Approximate values: calculated results with some random noise added.

The value we adopt for the approximate HSE06 3D migration energy barrier Em of Sn migration by the interstitial mechanism in AlAs (F-43m, zinc-blende, charge 0) is 1.07 eV.
Method: approximate HSE06; property: 3D migration energy barrier Em; structure: Mo migration by the interstitial mechanism in SiC (F-43m, 3C, charge 0); value: 2.1 eV.
Property: migration energy barrier Em parallel to the (0 0 1) plane; system: Kᵢ diffusion in GaN (q = +1); approximate r2SCAN value: about 0.64 eV.
Approximate r2SCAN predicts the 3D migration energy barrier Em for Ti-vacancy-assisted migration of Ti-site Zr in anatase TiO₂ (q = -4) (remark: The r2SCAN search in 96 sites also met a path whose top is at only about 2.0 eV) to be about 2.32 eV.
Our approximate HSE06 estimate of the 3D migration energy barrier Em for Clᵢ diffusion in GaAs (q = +1) is about 1.14 eV.
As for N-vacancy-assisted migration of N-site P in TiN, the 3D migration energy barrier Em with approximate r2SCAN comes out at about 3.74 eV.
For reference, the approximate HSE06 3D migration energy barrier Em for O-vacancy-assisted migration of O-site C in rutile TiO₂ (q = 0) (remark: The test that the top is a first-order saddle didn't settle) is about 1.4 eV.
The value we adopt for the approximate HSE06 3D migration energy barrier Em of Ag migration by the interstitial mechanism in BN (F-43m, zinc-blende, charge 0, unpaired electrons: 1) is about 2.74 eV.
